Estimates, from a fitted model

For each compound: ML-estimated lattice constant [Angstrom]; ML-estimated Debye characteristic temperature [K]
SrTi2As2O (P4/mmm): 3.951 280
LaPdS0.12Se0.88O (P4/nmm): 4.203 260
SrFe1.87Ni0.13As2 (I4/mmm): 3.933 260
KCd4Sb3 (P4/mmm): 4.662 120
K2NaDy0.2Bi0.8Cl6 (Fm-3m): 11.28 190
Lu0.9Fe0.1Rh2 (Fd-3m): 7.99 270
Al4SiC3.68O0.32 (P63mc): 3.266 830
TbCo2Ge1.98P0.02 (P-3m1): 3.986 380
AgCu3TiSe4 (P-43m): 5.905 230
Tb3O4 (I-43d): 9.52 370
RbZnInF6 (Fd-3m): 10.27 300
PbHf0.12Ti0.88Fe0.002O3 (P4mm): 3.845 310
Sm3WO6Br3 (P6_3/m): 9.17 300
ScIn5Ir (P4/mmm): 4.492 240
CuInS0.9Se1.1 (I-42d): 5.606 240
Re0.88Fe0.12 (P6_3/mmc): 4.232 390
PdTe0.94Bi0.06 (P6_3/mmc): 5.207 200
Sc2SiNi9 (P6/mmm): 5.166 450
Na2GeN2 (P-3): 6.003 470
Ba2Nd0.07Mn0.93MoO6 (Fm-3m): 8.32 400
Si6Rh21Fe2 (Fm-3m): 7.60 360
Mn2.8Ga0.99Si0.01 (I4/mmm): 4.873 390
Ba2NI (P6_3/mmc): 4.279 160
Sm4VTl (F-43m): 10.22 180
Cd0.93Cu0.07S (P6_3mc): 4.440 220
Ti1.94Zr0.06AlC0.44N0.44 (P6_3/mmc): 3.095 700
Mn2.35Zn0.65O4 (I4_1/amd): 5.907 490
CoSnIr2 (Fm-3m): 5.119 260
Ce16Sn3Al10 (P-62m): 8.50 210
BGeO3 (R-3c): 5.430 560
Ce0.74Y0.26 (R-3m): 4.900 140
SmZnRh (P-62m): 7.09 220